# Properties predicted by machine learning for materials that may not exist (not simulated directly)

formula & symmetry & system & method & remark & result \\
\hline
Be2Sn2AsP3 & C2 & - & ML-r²SCAN & - & electronic permittivity 10.2 \\
amorphous Si81Ba13B6 oxide & - & - & ML-r²SCAN with HSE06's shift & a learned potential made the glass; this method failed a lab check & predicted Tauc gap 6.69 eV \\
SnNb2O6(001) contacted by YGe3(010) & - & - & ML-r²SCAN+rVV10 with HSE06 band edges & this method failed a lab check & electron barrier 0.31 eV \\
Mn2CoAs3 & P63/mmc & - & ML-r²SCAN & - & resistivity at 300 K 35.5 μΩ cm \\
WIr on AlN(10-10) & - & - & ML-r²SCAN & - & interface energy 2.96 J/m² \\
Rh3CdB & Pm-3m & - & ML-r²SCAN & - & formation energy -0.24 eV/atom \\
ordered Hf0.5Ti0.5N & R-3m & (10-14)-oriented surface & ML-RPBE & - & adsorption energy of O by RPBE -0.84 eV \\
HfS2 & R3m & S on Hf's site & ML-r²SCAN+rVV10 with HSE06 band edges & further charges may be stable & transition level above valence band (0/-1) 1.22 eV \\
glassy La0.56Pb0.44O1.28 & - & - & ML-r²SCAN+rVV10 & a learned potential made the glass & density 7.07 g/cm³ \\
ordered K0.875Rb0.125As & P-1 & - & ML-HSE & - & predicted band gap 1.21 eV \\
amorphous P48Zr30Pb22 oxide & - & - & ML-r²SCAN+rVV10 & a learned potential made the glass & Young's modulus 54 GPa \\
Gd2Ni2In & Cmmm & (110) surface & ML-r²SCAN & - & work function 3.37 eV \\
Na6Li2MnBe3Si4O16 & P-1 & - & ML-GW (G₀W₀@r²SCAN) & - & predicted band gap 5.33 eV \\
Ca3GaN3 & P63/mmc & V_Ca× center, at the Ca-rich extreme & ML-r²SCAN & - & formation energy 5.32 eV \\
Sr2Ir4SiAs2 & I-4m2 & - & ML-r²SCAN & - & formation energy -0.76 eV/atom \\
Sr4AgPt3 & Pmm2 & - & ML-r²SCAN & - & formation energy -0.74 eV/atom \\
single-layer GeS on a Pd(100) electrode & - & - & ML-r²SCAN+rVV10 & - & unrelaxed work of separation 2.96 J/m² \\
NdAuO3 & P42/mnm & - & ML-r²SCAN & - & electron effective mass 1.57 m_e \\
Sc2SO2 & Immm & V_Sc× center, at the Sc-rich extreme & ML-r²SCAN+rVV10 & - & formation energy 11.03 eV \\
glassy Si0.44Te0.29Se0.27 & - & - & an ML model of a learned potential & - & density 3.64 g/cm³ \\
ScTiGaCoPt2 & P-6m2 & - & ML-r²SCAN & - & bulk modulus 161 GPa \\
amorphous ErLaO3 on Si & - & - & ML-r²SCAN with hybrid band edges & a learned potential made the glass; this method failed a lab check; 4f levels left out & electron barrier 1.71 eV \\
amorphous S52Y48 oxynitride with 40% N & - & - & ML-r²SCAN & a learned potential made the glass & predicted gap with tail states 3.08 eV \\
Ti3VN4 & Cmc21 & - & ML-r²SCAN & - & resistivity at 300 K 59 μΩ cm \\
Ru3In2 & I4/mmm & - & ML-r²SCAN & - & formation energy 0.07 eV/atom \\
hexagonal YSi2(10-10)/SrSnO3(001) interface & - & - & ML-r²SCAN+rVV10 & this method failed a lab check & work of separation 1.93 J/m² \\
glassy Ge0.38As0.38Se0.24 & - & - & ML-r²SCAN with HSE06's shift & a learned potential made the glass; this method failed a lab check & predicted Tauc gap 0.65 eV \\
C10H8Dy2N4O14S & C2/c & - & ML-r²SCAN+rVV10 & 4f levels left out & predicted band gap 3.52 eV \\
Nb2TeSe2 & P63/m & - & ML-r²SCAN & - & shear modulus 40.1 GPa \\
Ba4Co3SnF16 & Aem2 & - & ML-r²SCAN+U & - & predicted band gap 1.44 eV \\
Ag2HgSeBr2 & Cmc21 & - & ML-r²SCAN+rVV10 & - & hole mass 2.13 m_e \\
Sc3Cu3Bi4 & I-43d & Bi/Cu site exchange, charge: 0 & ML-r²SCAN+rVV10 & - & energy to exchange two nearby atoms 4.10 eV \\